Surrogate-model predictions

Task: estimate the surrogate r2SCAN+rVV10 result for CoGe(001) (C2/m) covered by Nb₃Sn(100) (Pm-3n).
Answer: interfacial work of separation 4.26 J/m^2

Task: estimate the surrogate r2SCAN+rVV10 result for ZnWO₄(010) (P2/c) covered by W₅Si₃(100) (I4/mcm) (remark: this method failed a lab check: work of separation).
Answer: interfacial work of separation 1.65 J/m^2